Estimates, from a fitted model

# ML-estimated volume per atom [Å³ per atom]; ML-estimated incompressibility [GPa]; ML-estimated thermal conductivity [W/(m K)]
LiNbSiO5: 11.57 90 3.3
Sr2Se5Hg: 27.8 37 0.59
V2NiH2O7: 10.55 77 2.6
CaVO2F3: 13.62 52 2.5
CuMoS3F2: 18.24 30 1.6
KBiPtTe3: 31.5 28 1.5
H3RuO4: 8.94 42 4.0
Co2OSi: 10.26 200 19
SrZnGeSe4 [Ama2]: 26.8 36 1.0
B2Mo4P2RuRh2: 12.48 260 10
HgH6C2SICs [P2_1/c]: 17.67 11 0.73
Co2InMn: 13.56 140 16
CoH10C6S2P6Cl2: 14.29 13 2.3
BaLa2BiRh5: 21.9 78 11
Sr2LaReO6: 14.50 130 1.8
CaSi2Rh3 [P6/mmm]: 15.77 170 37
Re2MgMnO6 [R3]: 10.92 170 4.9
Er3Mg2S8Si2Cl5: 23.4 37 1.4
Cl2CsPt2: 27.4 24 5.8
CsCl4SeO3F9: 18.36 10 0.77
PrNdFe2O8: 12.41 130 2.7
MnH5B3O2Cl3: 14.01 17 1.8
As0.92Ru0.08I3: 40.1 9 0.61
EuH3S2O9: 11.23 44 2.8